Formula, Space group, System, Method, Remark, Result
Ca(111) on Ga2O3(0001) (corundum structure), -, -, ML-r²SCAN+rVV10, this method failed a lab check, interfacial cleavage energy 2.51 J/m2
YSc2In3Se6, "C2/m, no. 12", Mg_{Y}, ML-r²SCAN+rVV10 with HSE06 band edges, further charges may be stable, (0/-) level relative to the valence band maximum 0.00 eV
tetragonal WSi2(101)/orthorhombic Ti9Se2(100), -, -, ML-r²SCAN+rVV10, this method failed a lab check, work of separation (WoS) 3.45 J/m2
Se13H20F2O5, "P1, no. 1", -, ML-r²SCAN+rVV10, -, estimated band gap Eg 1.60 eV
ZnInAlS4, R3m, -, ML-r²SCAN+rVV10, -, conduction-band effective mass 0.271 m_e
C4H4GaY4O6, "Pmna, no. 53", -, ML-r²SCAN+rVV10, without LO-TO splitting, highest-frequency Γ mode without LO–TO splitting 2873 cm^-1
SrVO3 on Ga2AsSb(001), -, -, ML-r2SCAN meta-GGA, -, interfacial energy γ -0.30 J/m2
"Al0.4375Ga0.5625Sb/Al0.9375Ga0.0625As0.625P0.375, pseudomorphic on GaAs(001)", -, -, ML-HSE06 + spin-orbit coupling, this method failed a lab check, VBO (Al0.4375Ga0.5625Sb − Al0.9375Ga0.0625As0.625P0.375) 1.63 eV
Ni(110) contact to monolayer Bi2Te3, -, -, ML-r²SCAN+rVV10 with HSE06 band edges, this method failed a lab check, Schottky barrier Φn -0.62 eV
Ba5UW2O12, "P21/c, no. 14", -, ML-HSE06 hybrid DFT, -, estimated band gap Eg 0.88 eV
AcScO3, "R-3, no. 148", -, ML-r2SCAN meta-GGA, -, effective mass (holes) 2.20 m_e
Li2GeS3, Cmc21, -, ML-r2SCAN meta-GGA, -, ε_elec from r2SCAN 4.36